compound	symmetry	system	theory	remark	(+1/0) CTL above the VBM [eV]
Mg₂CdZnS₄	I4̄2m	Al on the Zn site	ML-HSE06	further charges may be stable	3.44
CaFe2O4-type SrIn₂O₄	-	Ca on the In site	ML-DD-RSH-CAM	further charges may be stable	1.08
K₂Se	Fm3̄m	native K interstitial	ML-DD-RSH-CAM	further charges may be stable	4.47
Sb₂OS₂	P1̄	F on the O site	ML-DD-RSH-CAM	further charges may be stable	2.20
Zn4SeS3	Pmn21	S on Zn's site	ML-HSE06	further charges may be stable	0.57
Ba3Ga3As5	R-3c	As vacancy	ML-HSE06	further charges may be stable	0.95
Hf₂(CN₂)N₂	P3̄m1	Ta on the Hf site	ML-DD-RSH-CAM	further charges may be stable	3.28
Bi₂OS₂	P4/nmm	interstitial H	ML-HSE06	further charges may be stable	1.27
GaSe	P6̄m2	Cl on the Se site	ML-r²SCAN+rVV10 with HSE06 band edges	further charges may be stable	1.14
Cs₂KErCl₆	Fm3̄m	Te on the Cl site	ML-HSE06	further charges may be stable; 4f levels left out	2.45
Bi₂B₂₄C	P4̄n2	Ga on the C site	ML-r²SCAN with HSE06 band edges	further charges may be stable	0.65
K2HgO2	I4/mmm	Mo on K's site	ML-HSE06	further charges may be stable	2.41
Ba2Ga6O11	Pnnm	Si on Ga's site	ML-r²SCAN with HSE06 band edges	further charges may be stable	4.53
LaBiCu₂O₂Se₂	P4mm	interstitial Li	ML-r²SCAN with HSE06 band edges	further charges may be stable	1.06
Cd₂O₃	Fdd2	Nd on the Cd site	ML-DD-RSH-CAM	further charges may be stable; 4f levels left out	2.51
K₄NaInS₄	I222	S vacancy	ML-DD-RSH-CAM	further charges may be stable	2.47
LaTa₃O₉	C2/m	As on the O site	ML-HSE06	further charges may be stable	2.91
MgIn2S4	Pnma	interstitial S	ML-r²SCAN with HSE06 band edges	further charges may be stable	0.93
NaMgBr₂Cl	Pnma	O on the Cl site	ML-r²SCAN with HSE06 band edges	further charges may be stable	1.14
K₃Al₂P₃	P2₁/m	native Al interstitial	ML-HSE06	further charges may be stable	1.67
LiAuF₄	C2/c	O on the F site	ML-HSE06	further charges may be stable	0.68
Zn₂TaN₃	Cmc2₁	Fe on the Zn site	ML-r²SCAN with HSE06 band edges	further charges may be stable	1.98
Na₃AsSe₄	I4̄3m	As vacancy	ML-HSE06	further charges may be stable	1.13
LiAl4O5(OH)3	Pm	Os on Li's site	ML-DD-RSH-CAM	further charges may be stable	6.38
LiAcMgN₂	P2/m	N vacancy	ML-r²SCAN with HSE06 band edges	further charges may be stable	2.14
MgZn₇O₈	Cm	N on the O site	ML-r²SCAN with HSE06 band edges	further charges may be stable	0.59
V2O5	Pmmn	interstitial H	ML-r²SCAN+rVV10 with HSE06 band edges	further charges may be stable	2.65
ZnGa2O4	Imma	Ga on Zn's site	ML-r²SCAN with HSE06 band edges	further charges may be stable	3.32
ScUN₃	P2₁/m	native N interstitial	ML-DD-RSH-CAM	further charges may be stable	1.15
Ca₅Ga₆O₁₄	P2₁/c	La on the Ca site	ML-r²SCAN with HSE06 band edges	further charges may be stable	4.88
U₂ZrO₄Cl₈	P2₁/m	O vacancy	ML-HSE06	further charges may be stable	2.48
ordered inverse spinel Zn₂TiO₄	-	Cl on the O site	ML-HSE06	further charges may be stable	3.58